Surrogate-model predictions

With ML-estimated hybrid DFT (HSE06), we obtain for the P-H pair (P_Hf–H_i) in monoclinic hafnium oxide (space group P21/c) an E_bind for Fermi level at the host's own trapped hole's level (positive = bound) of 0.51 eV.

With ML-hybrid DFT (HSE06), we obtain for the Si-Zn pair (Si_N–Zn_Al) in AlN (aluminum nitride) an E_bind for (Si_N-Zn_Al)^× from Si_N^• + Zn_Al′ (positive = bound) of 1.2 eV.

With ML-predicted hybrid DFT (HSE06), we obtain for Ca on Ti's site next to Ga on Ti's site in rutile TiO2 (space group P42/mnm) an E_bind for neutral pair from neutral constituents (positive = bound) of 0.57 eV.

With ML-estimated hybrid DFT (HSE06), we obtain for the C-Ca pair (C_O–Ca_Zr) in HfZrO4 (HZO) (space group Pc) (an ordered alloy) an E_bind for neutral pair from neutral constituents (positive = bound) of 4.99 eV.